Surrogate-model predictions for materials that may not exist (not calculations).

crystal, space group, case, functional, result
La2Sb on GaN(0001), -, -, ML-r²SCAN, interface energy 0.50 J/m²
Mg2TeS, I-42d, "(110) surface, from the bulk band edges", ML-r2SCAN+rVV10, ionization energy 6.20 eV